Estimated by a model fitted to DFT

estimated HSE06 predicts that I on O's site next to Mn on Hf's site in monoclinic HfO2 has a neutral complex dissociation energy of 4.99 eV. ML-predicted HSE06 gives In substituting for Zr as a nearest neighbour of Si on the Zr sublattice in monoclinic ZrO2 (remark: shallow levels aren't counted) a E(-1/-2) − E_VBM of 4.99 eV. ML-predicted HSE06 gives interstitial N next to substitutional Mg on the C site in cubic diamond (C) an energy lowering upon pairing, Mg_C(-2) + N_i(0) → Mg_C–N_i(-2) of 1.37 eV. ML-estimated HSE06 gives an extra Cu atom between lattice sites and the Be interstitial on neighbouring sites in α-Al2O3 (R-3c) (remark: shallow levels aren't counted) a +3/+1 transition level relative to the CBM (downward) of 2.9 eV. ML-HSE06 gives copper substituting for zirconium beside beryllium on the hafnium site in HfZrO4 (Pc) (an ordered alloy) (remark: shallow levels aren't counted) a transition level above valence band (+1/0) of 0.72 eV. ML-estimated HSE06 gives one Li atom in an interstitial position and O on the C sublattice side by side in 3C-SiC (remark: shallow levels aren't counted) a +2/+1 ionization level above the VBM of 1.16 eV. ML-predicted HSE06 predicts that Al on Si's site next to Pd on Si's site in silicon (remark: shallow levels aren't counted) has a +1/0 level relative to the VBM of 0.38 eV. ML-estimated HSE06 gives the nearest-neighbour configuration of Ca substituting for Si and a vacancy left by a missing Si atom in β-Si3N4 an association energy for Ca_Si(-1) + v_Si(0) → Ca_Si–v_Si(-1) of 2.76 eV. surrogate HSE06 gives Ge_Ca + V_Ca complex in the 0 charge state in fluorite CaF2 a long-range migration barrier of 1.96 eV. estimated HSE06 gives a complex of a Fe_Ga substitution and a P_Ga substitution in wurtzite GaN (remark: shallow levels aren't counted) a position of the +2/+1 level above the VBM of 1.64 eV. surrogate HSE06 predicts that a complex of substitutional phosphorus on the tungsten sublattice and a Cr_i interstitial in 2H-WSe2 (remark: shallow levels aren't counted) has a thermodynamic +1/0 level above the valence band of 1.25 eV. ML-estimated r2SCAN predicts that the -1 state of substitutional F on the P sublattice diffusing with a P vacancy in zinc-blende GaP has a migration energy of 2.6 eV. ML-HSE06 predicts that the Fe_Al-Sr_La pair in rhombohedral LaAlO3 (R-3c) has a defect-pair binding energy for Fe_Al(0) + Sr_La(-1) → Fe_Al–Sr_La(-1) of 0.05 eV. ML-HSE06 predicts that Lu on In's site next to interstitial H in bixbyite In2O3 has a binding energy in the neutral charge state of 0.09 eV. surrogate HSE06 gives a complex of a vacant Zn site and a Cr_i interstitial in zinc-blende ZnS (remark: shallow levels aren't counted) a position of the +2/0 level above the VBM of 0.13 eV. ML-predicted r2SCAN gives vacancy-mediated N diffusion in AlAs (F-43m) (zinc-blende, on As's site, paired with a vacancy of As, charge -3) a migration barrier of 2.7 eV. ML-predicted HSE06 gives a single Li atom replacing Zn and substitutional As on the Zn site side by side in wurtzite ZnO a binding energy (positive if they attract) (As_Zn(+1) + Li_Zn(-1) → As_Zn–Li_Zn(0)) of 0.63 eV. ML-estimated HSE06 gives Cl on O's site next to Mg on Ge's site in alpha-quartz GeO2 (P3121) (remark: shallow levels aren't counted) a +2/+1 level, VBM-referenced of 0.32 eV. estimated HSE06 gives Zn on Ti's site next to interstitial C in tetragonal SrTiO3 an energy lowering upon pairing, Zn_Ti(-2) + C_i(0) → Zn_Ti–C_i(-2) of 0.4 eV. ML-predicted HSE06 gives Nb at a site normally held by Sn with interstitial Ni as its nearest neighbour in rutile SnO2 an energy gain upon Nb_Sn(+1) + Ni_i(+1) → Nb_Sn–Ni_i(+2) of -0.31 eV. surrogate HSE06 gives Sn on Al's site next to W on Al's site in wurtzite AlN (P63mc) a neutral-state association energy of 0.96 eV. ML-predicted HSE06 gives Ta on Ga's site next to interstitial Li in ZB GaAs (remark: shallow levels aren't counted) a transition level above valence band (+3/+2) of 0.3 eV. surrogate HSE06 gives a complex of the As_Zn substitutional defect and substitutional Ti on the Zn site at nearest-neighbour separation in InGaZnO4 (P2/m) (an ordered alloy) a binding energy (attraction positive) for As_Zn(+1) + Ti_Zn(+2) → As_Zn–Ti_Zn(+3) of -0.45 eV. estimated HSE06 predicts that the Br-on-Te substitution as a nearest neighbour of substitutional Br on the Te site in zinc-blende CdTe (F-43m) has a binding energy (Fermi level at the conduction band's bottom) of -0.04 eV. ML-estimated r2SCAN gives Cu migration by the interstitial mechanism in HfSiO4 (I41/amd) (zircon-type, charge 0) a kinetic barrier to long-range diffusion of 0.17 eV.